Surrogate-model predictions

[ML-estimated HSE06 hybrid DFT] cubic Y2O3 (space group Ia-3), In on Y's site next to P on O's site: pairing energy (positive means attraction) for In_Y^0 + P_O^+5 ⇌ (In_Y–P_O)^+5 = 1.15 eV
[ML-estimated HSE06 hybrid DFT] zinc-blende gallium(III) arsenide (space group F-43m, no. 216), defect pair of C at an interstitial site and Na at an interstitial site: pairing energy (positive means attraction) for C_i^-1 + Na_i^+1 ⇌ (C_i–Na_i)^0 = 0.74 eV
[ML-predicted HSE06 hybrid DFT] θ-aluminium oxide (space group C2/m, no. 12), defect pair of an As dopant on an Al site and Ni at an interstitial site: pairing energy (positive means attraction) for As_Al^+2 + Ni_i^+2 ⇌ (As_Al–Ni_i)^+4 = -2.01 eV
[ML-estimated HSE06 hybrid DFT] MgO (space group Fm-3m), Lu on Mg's site next to Lu on Mg's site: pairing energy (positive means attraction) for Lu_Mg^0 + Lu_Mg^+1 ⇌ (Lu_Mg–Lu_Mg)^+1 = 0.26 eV